Approximate values from a learned model for materials that may not exist.

ML-HSE06 run on BeSnP2 (I-42d), P on Be's site (remark: further charges may be stable) finished: acceptor ionization energy (0/1-) = 1.57 eV
ML-r2SCAN run on La3Cu4Al7 (C2/m), Al and Cu on each other's sites, charge: 0 finished: defect formation energy E_form of a closely spaced antisite pair = 0.15 eV
ML-HSE06 + spin-orbit coupling run on GaP0.75Sb0.25/AlAs, (001) orientation, at the in-plane lattice constant of GaAs (remark: this method failed a lab check) finished: conduction band lineup (AlAs measured from GaP0.75Sb0.25) = -0.18 eV
ML-r²SCAN+rVV10 run on a-Si23B6.5Al6.1La4.8O34.6N25 (remark: a learned potential made the glass) finished: formation energy relative to the pure elements = -2.20 eV/atom